compound; space group; method; result
SrMgBe₄Se₃S₅; #82; ML-r2SCAN; m_h 1.49 mₑ
Sr₄I₃Br₃O; #186; ML-r2SCAN+rVV10; m_h 4.0 mₑ
BaMgSiO4; P63; ML-r2SCAN; m_h 7.4 mₑ
Cs₄CdAsP; #160; ML-r2SCAN+rVV10; m_h 1.78 mₑ
Ca2BeP2; Cmc21; ML-r2SCAN, without spin-orbit coupling, averaged at 300 K; mean hole effective mass m_h* 0.51 mₑ
Sr₃Ge₂P₄; #15; ML-r2SCAN+rVV10; m_h 0.79 mₑ
Mg₂CrCo₂Cu₄O₁₂; #2; ML-r2SCAN; m_h 3.7 mₑ
Ce₆Th₃MnZn₁₁Ga₂P₂₂; #143; ML-r2SCAN+rVV10; m_h 2.94 mₑ
Sb₂AsTe₂; #12; ML-r2SCAN+rVV10; m_h 0.246 mₑ
MnTiN2; Pna21; ML-r2SCAN; m_h 2.78 mₑ
Bi₃GeSbS₇; #173; ML-r2SCAN; m_h 1.13 mₑ
LiInMo₃O₈; #156; ML-r2SCAN+U; m_h 5.7 mₑ